Crystal  Symmetry  System  Theory  Remark  Result
NZn2  P-3m1  -  ML-optB86b-vdW  -  predicted band gap 0.00 eV
CsKHgSO  Pmmm, No. 47  -  ML-r2SCAN  -  electronic permittivity 3.39
amorphous Hf67Zr22Mo11 oxide  -  -  ML-r2SCAN+rVV10  a learned potential made the glass  density 8.06 g/cm³
BaZn2P2  Pnma  Si on P's site  ML-r2SCAN with HSE06 band edges  further charges may be stable  transition level above valence band (0/-1) 0.10 eV
amorphous SiO2/HfO2 interface modified by an oxide layer of 50 at.% Cs and 50 at.% Gd on a cation basis  -  -  ML-r2SCAN  a learned potential made the glass; this method failed a lab check; the HfO2 is largely crystalline  threshold shift -1.185 V
melt-quenched amorphous lanthanum zirconium potassium magnesium oxide (La0.35Zr0.28K0.23Mg0.14O1.34)  -  -  ML-r2SCAN+rVV10  a learned potential made the glass  formation energy -3.34 eV/atom
SrMgMnTe3  Cmcm  at 300 K  ML-r2SCAN+rVV10  -  isotopically pure lattice thermal conductivity 0.89 W/(m K)
LaAlZn3Rh5  Pmn21  -  ML-r2SCAN  -  energy of formation -0.63 eV per atom
ZnMg2S3 (010)  Cmc2_1, No. 36  -  ML-r2SCAN+rVV10  -  surface energy 0.70 J/m²
LaZnAsO  P2/m  -  ML-r2SCAN  -  mean electron mass 0.38 electron masses
BaSnO3 (110) [Pm-3m] on a CaZn2P2 (10-11) [P-3m1] substrate  -  -  ML-r2SCAN+rVV10 with HSE06 band edges  -  valence offset (film less substrate) -3.11 eV
W5B2C4 (11-20)  P6_3/mmc, No. 194  -  an ML model of the study of adsorption in HSE06 (starting from r2SCAN's structures)  -  adsorption energy of CO by HSE06 -2.44 eV
Mg5Pd4Cd  P4/mmm  -  ML-r2SCAN  -  shear modulus 33.0 GPa
Ba2Sr3O5  Immm, No. 71  -  ML-r2SCAN  -  energy of formation -2.85 eV per atom
Co3Cr/amorphous HfSiO4  -  -  ML-r2SCAN  a learned potential made the glass  unrelaxed work of separation 1.34 J/m²
Rh2Si on AlN(10-10)  -  -  ML-r2SCAN  -  interface energy 2.21 J/m²